At the ML-DD-RSH-CAM level, V_O in orthorhombic N2O [#62] (remark: further charges may be stable) shows a transition level above valence band (0/-1) of 7.52 eV. According to ML-HSE, Ge_P in cubic Ga4AsP3 [#215] (remark: further charges may be stable) has a transition level above valence band (0/-1) of 0.16 eV. According to ML-r2SCAN with HSE06 band edges, C_P in monoclinic BaCuSi2P3 [#11] (remark: further charges may be stable) has a transition level above valence band (0/-1) of 0.08 eV. According to ML-r2SCAN+rVV10 with HSE06 band edges, Li_Mg in tetragonal MgCdSe2 [#115] (remark: further charges may be stable) has a transition level above valence band (0/-1) of 0.56 eV. According to ML-r2SCAN with HSE06 band edges, Mg_Y in orthorhombic Y2WO6 [#19] (remark: further charges may be stable) has a transition level above valence band (0/-1) of 1.33 eV. According to ML-r2SCAN+rVV10 with HSE06 band edges, Pd_Ge in tetragonal Cu2MgGeTe4 [#121] (remark: further charges may be stable) has a transition level above valence band (0/-1) of 0.51 eV. At the ML-r2SCAN with HSE06 band edges level, Te on O's site in SrSeO3 [P21/m] (remark: further charges may be stable) shows a transition level above valence band (0/-1) of 3.58 eV. At the ML-DD-RSH-CAM level, P_Si in chalcopyrite ZnSiSb2 (remark: further charges may be stable) shows a transition level above valence band (0/-1) of 0.90 eV. According to ML-HSE, As_Te in orthorhombic SnTe [#62] (remark: further charges may be stable) has a transition level above valence band (0/-1) of 0.00 eV. At the ML-HSE level, Al_Si in monoclinic Be2Si2AsP3 [#5] (remark: further charges may be stable) shows a transition level above valence band (0/-1) of 0.04 eV. According to ML-HSE, Eu on Li's site in LiBiO2 [Pbcm] (remark: further charges may be stable) has a transition level above valence band (0/-1) of 3.13 eV. At the ML-HSE level, V_Te in triclinic Li3Ga3Te4Se2 [#2] (remark: further charges may be stable) shows a transition level above valence band (0/-1) of 1.87 eV. At the ML-r2SCAN with HSE06 band edges level, Mg_In in orthorhombic CuHg2InS4 [#31] (remark: further charges may be stable) shows a transition level above valence band (0/-1) of 0.01 eV. According to ML-HSE, Zn vacancy in ZnBi2 [P43212] (remark: further charges may be stable) has a transition level above valence band (0/-1) of 0.09 eV. According to ML-r2SCAN with HSE06 band edges, V_O in orthorhombic YAlO3 [#73] (remark: further charges may be stable) has a transition level above valence band (0/-1) of 5.60 eV. According to ML-r2SCAN with HSE06 band edges, Cr_V in monoclinic Hf3VS8 [#12] (remark: further charges may be stable) has a transition level above valence band (0/-1) of 0.75 eV. At the ML-r2SCAN with HSE06 band edges level, N_i in monoclinic InSc3N4 [#8] (remark: further charges may be stable) shows a transition level above valence band (0/-1) of 1.59 eV. According to ML-HSE, N on S's site in BeS [F-43m] (remark: further charges may be stable) has a transition level above valence band (0/-1) of 0.40 eV. According to ML-r2SCAN with HSE06 band edges, Co_Ga in monoclinic Ga4TiO8 [#12] (remark: further charges may be stable) has a transition level above valence band (0/-1) of 2.77 eV. According to ML-r2SCAN with HSE06 band edges, F_O in monoclinic Na4Pt3TiO8 [#12] (remark: further charges may be stable) has a transition level above valence band (0/-1) of 1.28 eV. According to ML-HSE, Ga_Si in hexagonal SiC [#186] (remark: further charges may be stable) has a transition level above valence band (0/-1) of 0.26 eV. According to ML-r2SCAN with HSE06 band edges, Li_Mg in rhombohedral MgZnSeS [#160] (remark: further charges may be stable) has a transition level above valence band (0/-1) of 0.53 eV. According to ML-r2SCAN with HSE06 band edges, Mg_Ga in hexagonal GaAs [#186] (remark: further charges may be stable) has a transition level above valence band (0/-1) of 0.03 eV. According to ML-HSE, Cs on I's site in Cs5IBr4 [Immm] (remark: further charges may be stable) has a transition level above valence band (0/-1) of 4.44 eV. At the ML-r2SCAN with HSE06 band edges level, N on O's site in Y2O2S [P-3m1] (remark: further charges may be stable) shows a transition level above valence band (0/-1) of 1.13 eV. At the ML-r2SCAN+rVV10 with HSE06 band edges level, Ti_As in cubic Ca4TiAs4 [#218] (remark: further charges may be stable) shows a transition level above valence band (0/-1) of 1.16 eV. At the ML-r2SCAN with HSE06 band edges level, Al on Hf's site in Hf3SiO8 [I-42m] (remark: further charges may be stable) shows a transition level above valence band (0/-1) of 0.96 eV. According to ML-r2SCAN+rVV10 with HSE06 band edges, Sb vacancy in Sb2Se3 [Cmce] (remark: further charges may be stable) has a transition level above valence band (0/-1) of 0.00 eV. According to ML-r2SCAN with HSE06 band edges, sodium on the scandium site in monoclinic Sc2CeNa3S6 [P2] (remark: further charges may be stable) has a transition level above valence band (0/-1) of 0.69 eV. According to ML-r2SCAN+rVV10 with HSE06 band edges, Au_In in monoclinic AgMg2InSe4 [#8] (remark: further charges may be stable) has a transition level above valence band (0/-1) of 0.52 eV. According to ML-r2SCAN with HSE06 band edges, V_Se in rhombohedral Sr2P2Se6 [#148] (remark: further charges may be stable) has a transition level above valence band (0/-1) of 2.51 eV. According to ML-HSE, N on Te's site in ScAlTeO6 [P-31c] (remark: further charges may be stable) has a transition level above valence band (0/-1) of 2.11 eV.